{"compound": "NiPdPt2", "space_group": "R-3m", "method": "ML-r²SCAN", "interband ε2 (3 eV)": 12}